These notes report only estimates from a machine-learned model of what the named methods would give, not calculations or measurements. Some random noise has been added.

This section concerns an overlayer of Pb (001) on B-terminated NbB2 (0001) (aluminium diboride structure) with Cl at a dose of 4.0e14 cm^-2 at the buried interface (remark: this method has passed no lab check, and failed one on pairs that react), whose work of separation in ML-estimated r²SCAN+rVV10 is 1.2 J m⁻².
ML-estimated r²SCAN+rVV10 relaxed separation energy per unit area for Sn (100) in contact with ZrO2 (001) (tetragonal zirconia structure) across an interface containing Cl at a coverage of 3/4 ML (remark: this method failed a lab check: a work of adhesion's change between two substrates): 0.60 J m⁻².
Method: ML-estimated DFT (r2SCAN); property: interfacial work of separation; structure: the NiAl (110)/WB (112) (α-MoB structure) interface after the addition of 2.6e14 Zr atoms per square centimetre (remark: not checked against measurements); value: 2.2 J m⁻².
[ML-estimated r²SCAN+rVV10] The relaxed separation energy per unit area for a layer of Ni (001) on a substrate of Y2SiO5 (-111) (X2 oxyorthosilicate structure) with B at a coverage of 1/2 ML sandwiched between them (remark: this method failed a lab check: a work of adhesion's change between two substrates) is about 1.69 J m⁻².
